Surrogate-model predictions for known or invented materials (not simulated directly):

| compound | space group | functional | resistivity times mean free path [×10⁻¹⁶ Ω m²] |
|---|---|---|---|
| Hf$_4$NaN$_2$S | P$\bar{6}$m2 | ML-r²SCAN | 21 |